Neural-network predictions for possibly hypothetical materials:

monoclinic BaCrSb2O8 (P2_1/c, no. 14) by ML-r2SCAN+U and HSE06 => total IR intensity 10055 km/mol
monoclinic IrSb3Se6 (P2_1/m, no. 11) by ML-r2SCAN+rVV10 and r2SCAN => total IR intensity 2724 km/mol
LaYIn2Se4 (P2/m) by ML-r2SCAN+rVV10 and r2SCAN => total IR intensity 2316 km/mol
monoclinic Sr2LuCO3F5 (P2_1/c, no. 14) by ML-DFT-r2SCAN => total IR intensity 5446 km/mol
triclinic In4Tl2Rb2Cs7SbTe10 (P-1, no. 2) by ML-DFT-r2SCAN => total IR intensity 1929 km/mol
tetragonal Al4Sr9Ra3O16F4 (P422, no. 89) by ML-DFT-r2SCAN => total IR intensity 19845 km/mol
cubic SnSr2O4 (Fd-3m, no. 227) by ML-DFT-r2SCAN => total IR intensity 4307 km/mol
cubic Zn13Hf2CaB18Te3O42 (I-43m, no. 217) by ML-DFT-r2SCAN => total IR intensity 38179 km/mol
K4SiGeO6 (P1) by ML-DFT-r2SCAN => total IR intensity 4854 km/mol
triclinic SnGaAcSrO6 (P1, no. 1) by ML-r2SCAN+U and HSE06 => total IR intensity 7770 km/mol
tetragonal CaAs2F12 (P-4m2, no. 115) by ML-r2SCAN+rVV10 and r2SCAN => total IR intensity 3061 km/mol
orthorhombic BaAsF7 (Cmce, no. 64) by ML-DFT-r2SCAN => total IR intensity 2028 km/mol